These calculated values have been blurred a little, so none is exact.

Modelling a carbon–carbon defect pair (C_Si–C_Si) in β-N4Si3 (P6_3/m) with approximate HSE06 hybrid DFT, one finds that the metastable E_CBM - E(0/−) is 2.39 eV.
Modelling a lanthanum–fluorine defect pair (La_Zr–F_O) in ordered Hf0.5Zr0.5O2 (Pc, alloy in an ordered configuration) with approximate HSE06 hybrid DFT, one finds that the metastable E_CBM - E(0/−) is 0.49 eV.
The approximate HSE06 hybrid DFT metastable E_CBM - E(−/2−) for C on O's site next to Zr on Hf's site in monoclinic HfO2 (P21/c) is 3.33 eV.
Using approximate HSE06 hybrid DFT, we find that the metastable E_CBM - E(+/0) for a silicon–oxygen defect pair (Si_C–O_C) in 4H-CSi is 1.73 eV.
What does approximate HSE06 hybrid DFT give for the metastable E_CBM - E(3+/2+) of Be on Al's site next to C on N's site in wurtzite AlN (P63mc)? about 5.02 eV.
The metastable E_CBM - E(3+/2+) obtained with approximate HSE06 hybrid DFT for a nitrogen–magnesium defect pair (N_O–Mg_Zn) in zincite (OZn) (remark: the host may rearrange around Mg_Zn–N_O(+3)) is about 1.59 eV.
For a tin–gallium defect pair (Sn_Zn–Ga_Zn) in zincite (OZn), approximate HSE06 hybrid DFT gives the metastable E_CBM - E(2+/+) as about 0.64 eV.
We consider a carbon–beryllium defect pair (C_O–Be_Ga) in β-Ga2O3 (C2/m), for which the approximate HSE06 hybrid DFT metastable E_CBM - E(0/−) is 1.17 eV.
With exchange and correlation described by approximate HSE06 hybrid DFT, the metastable E_CBM - E(6+/5+) for Al on La's site next to N on O's site in hexagonal La2O3 (P-3m1) (remark: Al_La–N_O(+5) may not be converged) is 5.0 eV.
The predicted metastable E_CBM - E(3+/2+) for a gallium–aluminum defect pair (Ga_i–Al_Ga) in wurtzite GaN (remark: Al_Ga–Ga_i(+3) has rearranged away from the named sites), using approximate HSE06 hybrid DFT, is 0.68 eV.
Next is S on O's site next to Zr on Hf's site in monoclinic HfO2 (P21/c), where approximate HSE06 hybrid DFT puts the metastable E_CBM - E(5+/4+) at 5.28 eV.
Approximate HSE06 hybrid DFT | a titanium–aluminum defect pair (Ti_Hf–Al_Hf) in HfO2 (Pca2_1) (remark: Al_Hf–Ti_Hf(-6) may not be converged) | metastable E_CBM - E(5−/6−) | about -0.17 eV
The short answer is that the approximate HSE06 hybrid DFT metastable E_CBM - E(5+/4+) for a phosphorus–nitrogen defect pair (P_Si–N_O) in HfO4Si (I4_1/amd) (remark: N_O–P_Si(+5) may not be converged) is 5.6 eV.
